At the ML-r2SCAN level, Mg at infinite dilution in A15 Nb shows an E_sol relative to the pure solute element of 0.61 eV.
At the ML-r2SCAN level, the (10-1) surface of Eu2AlTiO6 (space group P21/c) shows an E_surf of 1.38 J/m².
According to ML-r2SCAN, Ti3Rh5 on diamond(001) has an interfacial energy of 3.96 J/m².
According to ML-r2SCAN, the (112) face of Ni3B4 (space group Immm) has a workfunction of 5.21 eV.
At the ML-r2SCAN+rVV10 level, 2L-SrHI (remark: this method failed a lab check) shows a work of separation of 0.251 J/m².
At the ML-r2SCAN level, Sr3MgSn2Se3S4 (space group Cc) shows an optical dielectric constant calculated with r2SCAN of 5.81.
According to ML-r2SCAN+rVV10, amorphous Ge16Sb38Se46 (remark: a learned potential made the glass) has a volumetric mass density of 5.23 g/cm³.
According to ML-HSE06+SOC, the InxAl1−xP (x = 0.3125)/GaAs1−xSbx (x = 0.0625) heterojunction on a (001) GaP substrate (remark: this method failed a lab check) has a valence-band edge of the first layer above that of the second layer of -1.08 eV.
At the ML-r2SCAN level, Ca3Zr2In2N4 (space group F222) shows a predicted band gap of 0.00 eV.
At the ML-r2SCAN+rVV10 level, Ba6Ra4BeBi7 (space group C2) shows a hole effective mass mh* of 1.51 m_e.
According to ML-r2SCAN+rVV10 with HSE06 band edges, the antifluorite sodium oxide (110)/cubic gallium antimonide (100) interface has a valence-band edge of the film above that of the substrate of -3.02 eV.
According to ML-r2SCAN, Gd3Ga (space group P-62m) has a bulk modulus B0 of 48.6 GPa.
According to ML-HSE06 with spin-orbit coupling where it matters, over all directions, Ba2CdO2 (space group P1) has an electron effective mass m* of 0.60 m_e.
According to ML-r2SCAN, the (011) face of HfZrNbAl (space group Amm2) has an E_surf of 1.98 J/m².
According to ML-r2SCAN and r2SCAN+rVV10, CsLi2Cl3 (space group Pbcn) has an ε_inf of 2.52.
According to ML-r2SCAN+rVV10, TlCrO(InO4) (space group C2/c) has a shear modulus G of 22.2 GPa.
At the ML-r2SCAN+rVV10 with HSE06 band edges level, gold(001) bonded to Mg-ended potassium magnesium fluoride (001) shows a ΦBn of 5.30 eV.
According to ML-r2SCAN, Li2SrPd4 (space group I4/mmm) has a bulk modulus B0 of 75 GPa.
According to ML-r2SCAN, Co3Ni3C (space group P-31m) has a shear modulus G of 74 GPa.
According to ML-r2SCAN, the H impurity in Pt at T = 900 K has an intergranular segregation free energy of -0.11 eV.
According to ML-r2SCAN, RbAgPH7O6 (space group P2_1/c) has a shear modulus G of 9.8 GPa.
According to ML-r2SCAN+rVV10, the (100) surface of Li2Cu2NpSe4 (space group C2/m) has an E_surf of 0.44 J/m².
According to ML-r2SCAN+rVV10, the rhodium(100)/tungsten disulfide monolayer junction has a work of separation without relaxation of 1.66 J/m².
According to ML-r2SCAN with HSE06's shift, amorphous Ga7Sb3Se5Te85 (remark: a learned potential made the glass; this method failed a lab check) has a predicted Tauc optical gap of 0.53 eV.
According to ML-r2SCAN+rVV10, tetragonal Ba2ZrO4(001) with a cubic strontium titanate (110) overlayer (remark: this method failed a lab check) has a work of separation of 0.63 J/m².
According to ML-r2SCAN+rVV10, K2CeBr2Cl4 (space group P-1) has a predicted band gap of 1.57 eV.
At the ML-r2SCAN+rVV10 with HSE06 band edges level, a β-Mn-type Mo3Al2C(110) contact on orthorhombic BaCu2Se2(001) (remark: this method failed a lab check) shows a ΦBn of 1.04 eV.
At the ML-G0W0 with spin-orbit coupling level, Mg2BeCdSe4 (space group I-4) shows a predicted band gap of 3.78 eV.
At the ML-r2SCAN with HSE06 band edges level, Li on In's site in Ba2YInTe2O9 (space group Cmc21) (remark: further charges may be stable) shows a (−/0) defect level above the top of the valence band of 0.99 eV.
According to ML-r2SCAN, Ca2Cl3F13 (space group R-3) has a ΔHf of -1.80 eV/atom.
According to ML-optB86b-vdW, Bi2Sb2S3O3 (space group Cm) has a predicted band gap of 0.89 eV.
According to ML-r2SCAN+rVV10, amorphous Nb0.59Si0.32Y0.09O2.25 (remark: a learned potential made the glass) has a Young's modulus E of 65 GPa.